Output of a DFT surrogate (not calculations):

ML-DFT (r2SCAN) predicts that LaRuFe4 (F-43m, no. 216) has an E_form of 0.2 eV per atom.